ML-r2SCAN gives Ba2Pt4Zn3Ge (P-4m2) an interband ε2 (1.25 eV) of 26.7.
ML-r2SCAN gives Sr2Cu3ZnAs4 (P4mm) an elastic constant (C12) of 52 GPa.
ML-r2SCAN gives the yttrium niobium iridium silicide Y2NbIr4Si3 (P-4m2) an interband ε2 (1 eV) of 24.1.
ML-r2SCAN gives Ga2O(BeO4) (P-1) (at 300 K) a frequency below which heat is carried (90%) of 183 cm-1.